Values estimated by a neural network for materials that may not exist (not first-principles results).

With ML-HSE, we obtain for Ca5Nb5O17 (#58) a theoretical density of 4.45 g/cm3.